| Crystal | Space group | System | Functional | Remark | Result |
|---|---|---|---|---|---|
| tetragonal Al4Zn9Te7S2O6 | I-4 | H_i defect, in the growth that favours it most | ML-r2SCAN with HSE06 band edges | further charges may be stable | formation energy at the VBM for charge state +1 0.2 eV |
| Tb5Pt5S2 | C2/m | - | ML-r2SCAN+rVV10 | - | elastic stiffness C33 158 GPa |
| tetragonal ZrPd2Zn3 | P4mm | - | ML-DFT (r2SCAN) | - | minimum plasma energy ħω_p 4.0 eV |
| orthorhombic SiNi3Zn4 | Immm | - | ML-DFT (r2SCAN) | - | ε_2^inter(2 eV) 14 |
| Li(110) on AlF3(10−10) (rhombohedral trifluoride structure) | - | - | ML-r2SCAN+rVV10 | this method failed a lab check | min(W_sep, 2γ_metal) 0.7 J/m^2 |
| orthorhombic Y5Mg2Sc5 | Cmmm | - | ML-DFT (r2SCAN) | - | elastic stiffness C33 67 GPa |
| monoclinic ZnCrCuO4 | Cc | - | ML-r2SCAN+U shifted to the HSE06 gap | - | real part of the complex refractive index at 589 nm 3.0 |
| Cr4As3 | Cm | neutral As vacancy, As-rich | ML-DFT (r2SCAN) | - | unrelaxed defect formation energy 2.6 eV |
| monoclinic Al14P8Te9 | P21 | - | ML-DFT (r2SCAN) | - | density 3.6 g/cm3 |
| monoclinic ordered BiSb1.5P1.5 | C2/c | - | ML-r2SCAN+rVV10 | - | hyperbolic bandwidth 0.00 eV |
| Ni2Sb3 | R-3c | - | ML-DFT (r2SCAN) | - | reflectance at 633 nm 64 % |
| tetragonal YZr2Sn2Pt4Au12 | P4/mmm | - | ML-DFT (r2SCAN) | - | reflectance at 650 nm 57 % |